These calculated values have been blurred a little, so none is exact

Task: estimate the approximate HSE06 result for Sn substituting for Hf next to Ti on the Hf site in monoclinic HfO2 in P21/c.
Answer: complex binding energy for total charge 0 0.24 eV

Task: estimate the approximate HSE06 result for the 0 state of C_N + V_N complex in bulk hexagonal BN.
Answer: migration energy (in all three dimensions) 6.32 eV